Rough figures, taken from calculations and perturbed at random

Task: estimate the approximate HSE06 result for substitutional sulfur on the oxygen sublattice paired with a nitrogen atom at an interstitial site in monoclinic HfO2 (remark: S_O–N_i(-3) may not be converged; S_O–N_i can rearrange into a lower defect; N_i(-3) can rearrange into a lower defect; the host may rearrange around N_i(-3); N_i can rearrange into a lower defect; a level of S_O–N_i may be missing).
Answer: binding energy (attraction positive) for S_O(0) + N_i(-3) → S_O–N_i(-3) 0.17 eV